Q: What does ML-RPBE give for Zr2CoZn(301) in P4/mmm, #123?
A: The RPBE-calculated sulfur adsorption energy ΔE_S* is -3.19 eV.

Task: estimate the ML-r2SCAN with HSE06 band edges result for the point defect Br(O) in alpha-BaHf(PO4)2 (under the most favorable growth conditions for the defect) (remark: further charges may be stable).
Answer: formation energy for EF in the middle of the band gap 1.50 eV

Q: What does ML-r²SCAN give for the AlN(10-10)–Mg2Cu interface?
A: The interfacial energy per unit area (γ_int) is 1.65 J m⁻².

Task: estimate the ML-r2SCAN+rVV10 result for CrSr15Bi8P8(20-3) in C2, #5.
Answer: surface energy 0.68 J m⁻²